Surrogate-model predictions

film of TiAl$_{3}$(101) on CdBr$_{2}$(0001) by ML-r2SCAN+rVV10 (remark: this method failed a lab check: work of separation) => work of separation 0.38 J/m²
Fm-3m Ir(111) on Fm-3m Yb(111) by ML-r2SCAN+rVV10 => work of separation 3.78 J/m²
I4/mmm In(110) on R-3m RbDyO2(10-11) by ML-r2SCAN+rVV10 (remark: this method failed a lab check: work of separation) => work of separation 0.8 J/m²
film of Pd(110) on LaCuOSe(102) by ML-r2SCAN+rVV10 (remark: this method failed a lab check: work of separation) => work of separation 1.93 J/m²
film of TiSi$_{2}$(001) [Fddd] on Te$_{2}$O$_{5}$(100) by ML-r2SCAN+rVV10 (remark: this method failed a lab check: work of separation) => work of separation 2.95 J/m²
film of YZn(100) on Sr$_{2}$TiO$_{4}$(001) by ML-r2SCAN+rVV10 (remark: this method failed a lab check: work of separation) => work of separation 1.47 J/m²
film of tetragonal GeO$_{2}$(101) on hexagonal BN(0001) by ML-r2SCAN+rVV10 => work of separation 0.38 J/m²
P63/mmc Zn(0001) on Fm-3m Pt(110) by ML-r2SCAN+rVV10 => work of separation 4.14 J/m²
film of Co$_{2}$MnSi(111) on hexagonal ZnS(0001)B by ML-r2SCAN+rVV10 (remark: this method failed a lab check: work of separation) => work of separation 2.06 J/m²
film of Nb$_{4}$N$_{5}$(100) on CaBr$_{2}$(010) by ML-r2SCAN+rVV10 (remark: this method failed a lab check: work of separation) => work of separation 1.21 J/m²
Al(111) bonded to La-ended X1 oxyorthosilicate-type La$_{2}$SiO$_{5}$(010) by ML-r2SCAN+rVV10 (remark: this method failed a lab check: a work of adhesion's change between two substrates) => work of separation 1.32 J/m²
film of NbAs(001) on TiB$_{2}$(10-12) by ML-r2SCAN+rVV10 => work of separation 4.19 J/m²
film of MgB$_{2}$(10-10) on ZrSiO$_{4}$(110) by ML-r2SCAN+rVV10 (remark: this method failed a lab check: work of separation) => work of separation 1.8 J/m²
film of DyH$_{2}$(110) on YB$_{2}$(10-10) by ML-r2SCAN+rVV10 => work of separation 2.86 J/m²
film of Sc$_{3}$InN(100) on Li$_{2}$AgSb(100) by ML-r2SCAN+rVV10 (remark: this method failed a lab check: work of separation) => work of separation 1.89 J/m²
F-43m GaSb(100) on I4/mmm Ca4As2O(001) by ML-r2SCAN+rVV10 => work of separation 0.85 J/m²
film of Bi$_{4}$Se$_{3}$(0001) on hexagonal ZnS(0001)A [4H polytype] by ML-r2SCAN+rVV10 (remark: this method failed a lab check: work of separation) => work of separation 0.84 J/m²
Fm-3m TaC(100) on P63/mmc Ti3Al(10-10) by ML-r2SCAN+rVV10 => work of separation 3.27 J/m²
film of YH$_{2}$(111) on RuSb$_{2}$(110) by ML-r2SCAN+rVV10 (remark: this method failed a lab check: work of separation) => work of separation 1.42 J/m²
film of Li$_{3}$Sb(111) on K$_{2}$Pt(111) by ML-r2SCAN+rVV10 => work of separation 0.57 J/m²
film of Nb$_{3}$Si(110) on SrO$_{2}$(001) by ML-r2SCAN+rVV10 (remark: this method failed a lab check: work of separation) => work of separation 7.42 J/m²
film of Pd$_{4}$S(100) on Ru(0001) by ML-r2SCAN+rVV10 => work of separation 3.83 J/m²
P63/mmc Ta3AlC2(0001) on Fm-3m Rb2PbCl6(111) by ML-r2SCAN+rVV10 (remark: this method failed a lab check: work of separation) => work of separation 2.39 J/m²
film of ferroelectric orthorhombic ZrO$_{2}$(100) on MgPdF$_{6}$(01-12) by ML-r2SCAN+rVV10 => work of separation 1.24 J/m²
film of NbP(101) on ScAl$_{3}$(110) by ML-r2SCAN+rVV10 => work of separation 2.61 J/m²
Fm-3m ScSb(100) on Pm-3m LaPb3(110) by ML-r2SCAN+rVV10 => work of separation 1 J/m²
film of AlB$_{2}$(10-12) on ZrS$_{2}$(0001) by ML-r2SCAN+rVV10 (remark: this method failed a lab check: work of separation) => work of separation 0.63 J/m²
film of Os(0001) on YOF(0001) by ML-r2SCAN+rVV10 (remark: this method failed a lab check: work of separation) => work of separation 0.6 J/m²
film of LaTe(100) on Mo$_{2}$GaC(0001) by ML-r2SCAN+rVV10 => work of separation 2.26 J/m²
R-3m PtCoO2(0001) on Pnnm FeP2(001) by ML-r2SCAN+rVV10 (remark: this method failed a lab check: work of separation) => work of separation 5.02 J/m²
film of SrAg$_{5}$(10-10) on Nb$_{3}$B$_{2}$(111) by ML-r2SCAN+rVV10 => work of separation 2.65 J/m²
film of PrH$_{2}$(110) on Mg(0001) by ML-r2SCAN+rVV10 => work of separation 1.09 J/m²